A fitted model's guesses.

1. melt-quenched amorphous Pb₂Se₃: ML-r2SCAN+D3 (remark: a learned potential made the glass) formation energy per atom -0.45 eV per atom
2. melt-quenched amorphous zinc silicon barium oxide (Zn₀.₇Si₀.₂₂Ba₀.₀₈O₁.₂₂): ML-r2SCAN+rVV10 (remark: a learned potential made the glass) elastic modulus (E) 76 GPa